crystal, symmetry, system, functional, remark, result
MgZrO3, "R3c, no. 161", point defect H_i, "an ML model of the study of a defect (r2SCAN, against HSE06's band edges)", further charges may be stable, ΔH_f of the defect at E_F = E_VBM + E_g/2 in its most favorable growth limit 0.95 eV
IrSb2, "P2_1/c, no. 14", "point defect Fe_i, at the allowed chemical potentials that minimize its formation energy", ML-r2SCAN with HSE06 band edges, further charges may be stable, E_form (E_F at midgap) 2.22 eV
CsRb3Cd4Po4S2, #51, "K dopant on a Rb site, defect formation energy minimized over growth conditions", ML-r2SCAN+rVV10 with HSE06 band edges, further charges may be stable, E_form (E_F at midgap) 0.03 eV
NbS4, "C2/c, no. 15", "point defect F_S, at the allowed chemical potentials that minimize its formation energy", ML-r2SCAN+rVV10 with HSE06 band edges, further charges may be stable, E_form (E_F at midgap) 0.57 eV
Ba3InAsP2, "Cmce, no. 64", "point defect B_P, at the allowed chemical potentials that minimize its formation energy", ML-r2SCAN with HSE06 band edges, further charges may be stable, E_form (E_F at midgap) 3.30 eV
HgGe2O5, C2/c, "Hg vacancy, in the growth that favours it most", ML-r2SCAN with HSE06 band edges, further charges may be stable, E_form (E_F at midgap) 2.88 eV
InSbS, "C2/m, no. 12", "point defect N_S, at the allowed chemical potentials that minimize its formation energy", ML-r2SCAN+rVV10 with HSE06 band edges, further charges may be stable, E_form (E_F at midgap) 2.50 eV
MgGe2O5, "Cmcm, no. 63", "point defect Mg_i, at the allowed chemical potentials that minimize its formation energy", ML-r2SCAN with HSE06 band edges, further charges may be stable, E_form (E_F at midgap) 0.61 eV
GaNbMoO7, "Pc, no. 7", "point defect Tm_Nb, at the allowed chemical potentials that minimize its formation energy", ML-r2SCAN with HSE06 band edges, further charges may be stable, E_form (E_F at midgap) 2.55 eV
Sr2P7Br, "P2_13, no. 198", point defect Ag_i, "an ML model of the study of a defect (r2SCAN, against HSE06's band edges)", further charges may be stable, ΔH_f of the defect at E_F = E_VBM + E_g/2 in its most favorable growth limit 1.11 eV
YGaO3, "Pnma, no. 62", point defect Cu_i, "an ML model of the study of a defect (r2SCAN, against HSE06's band edges)", further charges may be stable, ΔH_f of the defect at E_F = E_VBM + E_g/2 in its most favorable growth limit 4.37 eV
WSeO, P-3m1, "O on W's site, in the growth that favours it most", ML-r2SCAN+rVV10 with HSE06 band edges, further charges may be stable, E_form (E_F at midgap) 4.82 eV
Be2TeS, I-42d, "interstitial H, in the growth that favours it most", ML-r2SCAN with HSE06 band edges, further charges may be stable, E_form (E_F at midgap) 2.14 eV
Zn3WN4, "Pmn2_1, no. 31", "point defect H_i, at the allowed chemical potentials that minimize its formation energy", ML-r2SCAN with HSE06 band edges, further charges may be stable, E_form (E_F at midgap) 1.57 eV
CuZn2GaTe4, "I-42m, no. 121", point defect Mn_Te, "an ML model of the study of a defect (r2SCAN, against HSE06's band edges)", further charges may be stable, ΔH_f of the defect at E_F = E_VBM + E_g/2 in its most favorable growth limit 2.55 eV
Cu2WO4, "P-1, no. 2", "point defect U_Cu, at the allowed chemical potentials that minimize its formation energy", ML-r2SCAN with HSE06 band edges, further charges may be stable, E_form (E_F at midgap) 3.77 eV
BaSn2O3, "C2/c, no. 15", "point defect N_Sn, at the allowed chemical potentials that minimize its formation energy", ML-r2SCAN with HSE06 band edges, further charges may be stable, E_form (E_F at midgap) 3.22 eV
Sr3ScMoO6, "R-3c, no. 167", "point defect V_Mo, at the allowed chemical potentials that minimize its formation energy", ML-r2SCAN with HSE06 band edges, further charges may be stable, E_form (E_F at midgap) 0.85 eV
Ga3AlP4, P-43m, "Mg on Ga's site, in the growth that favours it most", ML-r2SCAN with HSE06 band edges, further charges may be stable, E_form (E_F at midgap) 0.45 eV
alumotantite (AlTaO4), -, "point defect Mo_Ta, at the allowed chemical potentials that minimize its formation energy", ML-r2SCAN with HSE06 band edges, further charges may be stable, E_form (E_F at midgap) 0.14 eV
In2Al2As2O9, "Pbam, no. 55", "point defect As_In, at the allowed chemical potentials that minimize its formation energy", ML-r2SCAN with HSE06 band edges, further charges may be stable, E_form (E_F at midgap) 0.77 eV
MgCd2S3, "Imm2, no. 44", "point defect Al_Mg, at the allowed chemical potentials that minimize its formation energy", ML-r2SCAN with HSE06 band edges, further charges may be stable, E_form (E_F at midgap) -0.74 eV
HgGa4Sb4Te, R3m, interstitial Na, "an ML model of the study of a defect (r2SCAN, against HSE06's band edges)", further charges may be stable, ΔH_f of the defect at E_F = E_VBM + E_g/2 in its most favorable growth limit 0.93 eV
Ag2CdGeTeSe3, "Cm, no. 8", "point defect Cr_Ge, at the allowed chemical potentials that minimize its formation energy", ML-r2SCAN+rVV10 with HSE06 band edges, further charges may be stable, E_form (E_F at midgap) 1.39 eV
HfV2O7, Pa-3, "Al on Hf's site, in the growth that favours it most", ML-r2SCAN with HSE06 band edges, further charges may be stable, E_form (E_F at midgap) 1.40 eV
Au3PS4, "Pmn2_1, no. 31", point defect Na_i, "an ML model of the study of a defect (r2SCAN, against HSE06's band edges)", further charges may be stable, ΔH_f of the defect at E_F = E_VBM + E_g/2 in its most favorable growth limit 1.18 eV
As2Te2Se, "R-3m, no. 166", point defect Fe_i, "an ML model of the study of a defect (r2SCAN+rVV10, against HSE06's band edges)", further charges may be stable, ΔH_f of the defect at E_F = E_VBM + E_g/2 in its most favorable growth limit 1.57 eV
LuAl3As4, "P1, no. 1", "point defect Al_i, at the allowed chemical potentials that minimize its formation energy", ML-r2SCAN with HSE06 band edges, further charges may be stable, E_form (E_F at midgap) 1.76 eV
CdSiAg2Sb2As4, "C2/m, no. 12", "point defect P_Si, at the allowed chemical potentials that minimize its formation energy", ML-r2SCAN with HSE06 band edges, further charges may be stable, E_form (E_F at midgap) 0.98 eV
Au2(SeO3)2(SeO4), "Cmc2_1, no. 36", point defect F_Se, "an ML model of the study of a defect (r2SCAN+rVV10, against HSE06's band edges)", further charges may be stable, ΔH_f of the defect at E_F = E_VBM + E_g/2 in its most favorable growth limit 2.25 eV
Ca4TiN4, "P-1, no. 2", "point defect La_Ca, at the allowed chemical potentials that minimize its formation energy", ML-r2SCAN with HSE06 band edges, further charges may be stable, E_form (E_F at midgap) -0.61 eV
Al6MoO12, R-3, "Al vacancy, in the growth that favours it most", ML-r2SCAN with HSE06 band edges, further charges may be stable, E_form (E_F at midgap) 4.40 eV